K4Hf3Ti9N16 (P1), neutral N vacancy, N-rich; ML-r2SCAN; formation enthalpy: 3.28 eV
triclinic Ca$_{8}$O$_{19}$Zn$_{8}$ (P1), neutral Va$_{O}$ center, O-rich; ML-r2SCAN; formation enthalpy: 0.25 eV